Machine-learning estimates, not calculations

{"compound": "InAs(111)A/Bi2Te3(0001) junction", "method": "ML-r2SCAN+rVV10", "ideal work of separation (W_sep) [J/m²]": 0.47}
{"compound": "BaGeF6(01-12)/CsPbF3(100) junction", "method": "ML-r2SCAN+rVV10", "ideal work of separation (W_sep) [J/m²]": 0.63}
{"compound": "P4/mmm NbIr(101) on R-3m As(0001)", "method": "ML-r2SCAN+rVV10", "ideal work of separation (W_sep) [J/m²]": 2.11}
{"compound": "CdP2(100)/ScAl3N4(010) [wurtzite (11-20)] junction", "method": "ML-r2SCAN+rVV10", "ideal work of separation (W_sep) [J/m²]": 1.03}